crystal & space group & system & theory & remark & result \\
\hline
(001) LaFe$_2$Ni$_3$Ge$_5$ surface & P-1 & - & ML-RPBE & - & CO adsorption energy (RPBE) -1.32 eV \\
CsFrMn$_2$Cl$_6$ & C2/c & - & ML-r2SCAN+U+rVV10 & - & hole effective mass 9.5 m₀ \\
Fm-3m Pd(100) on Cmcm Y3Ge4(001) & - & - & ML-r2SCAN+rVV10 & this method failed a lab check & ideal work of separation 4.18 J/m2 \\
NiAl(110)–Nb$_2$O$_5$(110) interface & - & - & ML-r2SCAN+rVV10 with HSE06 band edges & - & n-type barrier height 0.69 eV \\
Li11TiBi5 & Cm & - & ML-r2SCAN & - & electronic dielectric constant 11.9 \\
melt-quenched amorphous Si$_{56}$S$_{44}$ & - & - & ML-r2SCAN+D3 & a learned potential made the glass & estimated band gap E$_g$ excluding band-tail states 2.00 eV \\
ZnS & F-43m & Dy substitutional on Zn (Dy$_{Zn}$) & ML-HSE06 & further charges may be stable; 4f levels left out & charge-state transition level (+1/0) referenced to the VBM 3.34 eV \\
melt-quenched amorphous Ge$_{36}$Si$_{31}$Te$_{21}$S$_{12}$ & - & - & ML-r2SCAN+rVV10 & a learned potential made the glass & Young's modulus (Y) 52.3 GPa \\
C$_{10}$H$_{22}$N$_4$S$_2$ & P2$_1$/c & - & ML-r2SCAN and r2SCAN+rVV10 & - & electronic dielectric constant 2.78 \\
V3Ta5 & C2/m & (001) surface & ML-r2SCAN & - & WF 3.87 eV \\
(02-21) Fe$_3$Co$_2$Al surface & P-3m1 & - & ML-r2SCAN & - & WF 4.23 eV \\
Ce$_4$NpS$_{10}$ & I4/m & - & ML-r2SCAN & - & elastic shear modulus 35.1 GPa \\
melt-quenched amorphous B$_{58}$H$_{42}$ (mass density 1.771 g cm⁻³) & - & - & ML-r2SCAN+rVV10 & a learned potential made the glass & ΔE$_{form}$ 0.06 eV atom⁻¹ \\
UZrC$_2$ & Fd-3m & - & ML-r2SCAN & - & estimated E$_{gap}$ 0.00 eV \\
(0001) EuGeH surface & P-3m1 & - & ML-r2SCAN+rVV10 & - & γ$_{surf}$ 0.85 J/m2 \\
Y$_2$MgNi$_{16}$ & R3m & neutral Mg vacancy (V$_{Mg}$), Mg-rich & ML-r2SCAN & - & defect formation enthalpy ΔH$_f$ 2.22 eV \\
PaFeAs & Pnma & - & ML-r2SCAN & - & unscreened plasma frequency 1.28 eV \\
Fddd SrN6(113) on Pmn21 Cu2ZnSiS4(110) & - & - & ML-r2SCAN+rVV10 & this method failed a lab check & ideal work of separation 0.43 J/m2 \\
BiPt$_2$Te$_4$ & I4$_1$/a & neutral Bi vacancy (V$_{Bi}$), Bi-rich & ML-r2SCAN & - & defect formation enthalpy ΔH$_f$ 1.69 eV \\
CuAu(101) on LaAlO3(11−20) (rhombohedral perovskite structure) & - & - & ML-r2SCAN+rVV10 with HSE06 band edges & - & n-type barrier height 1.83 eV \\
melt-quenched amorphous 53.2Al$_2$O$_3$·19.4SiO$_2$·19.4HfO$_2$·8.1Y$_2$O$_3$ & - & - & ML-r2SCAN+rVV10 & a learned potential made the glass & Young's modulus (Y) 136 GPa \\
Nb$_2$Sn$_2$C & P6$_3$/mmc & - & ML-r2SCAN & - & ρ(300 K) 17.6 uOhm cm \\
K$_2$USbTeS$_6$ & C2/m & - & ML-r2SCAN+rVV10 & - & formation energy from the elements -1.00 eV atom⁻¹ \\
Bi$_3$FeCr$_2$O$_{12}$ & C2/m & - & ML-r2SCAN+U and HSE06 & - & static dielectric constant ε$_0$ 32.8 \\
Ta$_2$Se/HfSe$_2$ monolayer junction & - & - & ML-r2SCAN+rVV10 & - & unrelaxed W$_{sep}$ 0.38 J/m2 \\
Zn & I4/mmm & isolated As solute atom & ML-r2SCAN & - & solution enthalpy referenced to the pure solute element 0.66 eV \\
Li2HgGeSe4 & I-42m & Hg migration by the vacancy mechanism, charge: 1, path: the easiest & ML-r2SCAN+rVV10 on a learned potential's paths & - & migration barrier E$_m$ 0.91 eV \\
melt-quenched amorphous Ge$_{36}$Se$_{25}$S$_{39}$ & - & - & ML-r2SCAN+rVV10 & a learned potential made the glass & density 3.53 g/cm^3 \\
Li3Zn2Cd8B3O16 & Pc & (010) surface & ML-r2SCAN & - & ionization energy 5.64 eV \\
Mg$_5$Co$_2$Te$_2$H$_{12}$ & P4/nmm & - & ML-r2SCAN+rVV10 & - & elastic shear modulus 31.0 GPa \\
C4H6ClLiO6 & P-1 & - & ML-r2SCAN+rVV10 & - & hole effective mass 10.8 m₀ \\
(101) Nb$_7$Al$_9$ surface & P4/mmm & - & ML-r2SCAN & - & WF 4.34 eV \\